Approximate values: calculated results with some random noise added.

Modelling Ga_Ge or Ga_Si at the interface between Si and the Si0.75Ge0.25(001) substrate (0.83×10¹⁴ per cm²) (remark: the alloy is an ordered stand-in) with approximate r²SCAN, one finds that the segregation energy (from the interior of Si) is about -0.1 eV.
For reference, the approximate HSE06 segregation energy (from the interior of Si) for substitutional Pb on the Si site at the GaP/Si(001) interface (1.69×10¹⁴ per cm²) is -0.1 eV.
For a system consisting of substitutional P on the As site at the In0.5Al0.5As/In0.5Ga0.5As(001) interface (0.72×10¹⁴ per cm²), the approximate r²SCAN segregation energy (from the interior of In0.5Al0.5As) is about 0.1 eV.
Density functional theory with approximate r²SCAN puts the segregation energy (from the interior of Si) for Bi in place of Ge or Si at the interface of Si0.5Ge0.5 on Si(111) (1.95×10¹⁴ per cm²) (remark: the alloy is an ordered stand-in) at 0.00 eV.
For Ge substituting for Ga or In at the In0.5Ga0.5P/GaAs(001) interface (0.78×10¹⁴ per cm²), approximate r²SCAN gives the segregation energy (from the interior of In0.5Ga0.5P) as about -0.19 eV.
For interstitial H at the In0.5Ga0.5As/InP(001) interface (1.43×10¹⁴ per cm²), the segregation energy (from the interior of In0.5Ga0.5As) expected from approximate HSE06 is 0.06 eV.
The approximate HSE06 value of the segregation energy (from the interior of Ge) for Si0.5Ge0.5 on Ge(001) with a substitutional Pb impurity (Ge or Si site) at the interface (1.55×10¹⁴ per cm²) (remark: the alloy is an ordered stand-in) is about 0.0 eV.
